Surrogate-model predictions

Task: estimate the ML-HSE result for Ca on the Ga site neighboring the Fe interstitial (Ca(Ga)–Fe(i)) in hexagonal GaN (remark: shallow levels aren't counted).
Answer: transition level above valence band (+1/0) 1.49 eV

Q: What does surrogate HSE give for P on the Al site neighboring the Al vacancy (P(Al)–V(Al)) in α-Al2O3 (#167) (remark: shallow levels aren't counted)?
A: The transition level above valence band (-1/-3) is 6.05 eV.

Task: estimate the surrogate HSE result for La on the Hf site neighboring W on the Hf site (La(Hf)–W(Hf)) in HfO2 (#29) (remark: shallow levels aren't counted).
Answer: transition level above valence band (-1/-2) 4.91 eV

Task: estimate the estimated HSE result for F on the O site neighboring the Cu interstitial (F(O)–Cu(i)) in α-quartz SiO2.
Answer: binding energy (positive if they attract) (between neutral defects) 4.15 eV

Task: estimate the ML-HSE result for In on Si's site next to interstitial Mn in diamond cubic Si (Fd-3m).
Answer: binding energy (positive if they attract) (between neutral defects) 1.54 eV

Q: What does surrogate r²SCAN give for migration of the C interstitial in tetragonal ZrO2 (#137) (net charge +4)?
A: The migration barrier is 1.47 eV.

Task: estimate the surrogate r²SCAN result for diffusion of Si-site Cl via Si vacancies in 3C-SiC (#216) (singly positive).
Answer: migration barrier 5.23 eV

Q: What does ML-predicted r²SCAN give for migration of the Te interstitial in β-Ga2O3 (#12) (net charge +6)?
A: The migration barrier is 2.4 eV.